1. HfP2S6 (P42/m), (001) surface, from the bulk band edges: ML-r2SCAN+rVV10 ionization potential 6.44 eV
2. Ba3K3As2P4 (P-62m), (10-10) surface, from the bulk band edges: ML-r2SCAN+rVV10 ionization potential 2.40 eV
3. Na4NiPoO6 (P-1), (10-2) surface, from the bulk band edges: ML-r2SCAN+U ionization potential 4.83 eV
4. Mg14ZnFeO16(111) surface (No. 47), from the bulk band edges: ML-r2SCAN+U ionization potential 3.55 eV
5. RbNpSc3SbO10(201) surface (No. 5), from the bulk band edges: ML-r2SCAN ionization potential 4.79 eV
6. C22H24N2O6(11-1) surface (No. 2), from the bulk band edges: ML-r2SCAN+rVV10 ionization potential 5.60 eV
7. CaZr(PO4)2(100) surface (No. 119), from the bulk band edges: ML-HSE06 ionization potential 8.84 eV
8. Rb2HgSnTe4(110) surface (No. 121), from the bulk band edges: ML-r2SCAN+rVV10 ionization potential 3.39 eV
9. FrGaCl4(011) surface (No. 62), from the bulk band edges: ML-HSE06 ionization potential 8.31 eV
10. Y2Co2Se5(20-1) surface (No. 8), from the bulk band edges: ML-r2SCAN+rVV10 ionization potential 5.44 eV
11. Mg3NiO4(041) surface (No. 65), from the bulk band edges: ML-HSE06 ionization potential 5.78 eV
12. Al6Ga4Ge5Se5(001) surface (No. 61), from the bulk band edges: ML-r2SCAN+rVV10 ionization potential 5.18 eV
13. Ba9Fe2S12 (C2/m), (101) surface, from the bulk band edges: ML-HSE06 ionization potential 4.80 eV
14. Ba2TaSbP2(210) surface (No. 62), from the bulk band edges: ML-HSE06 ionization potential 3.69 eV
15. LiGdPo2(10-14) surface (No. 166), from the bulk band edges: ML-HSE06 ionization potential 4.77 eV
16. Mg9Mn18Te2O48 (Ccc2), (010) surface, from the bulk band edges: ML-r2SCAN ionization potential 6.43 eV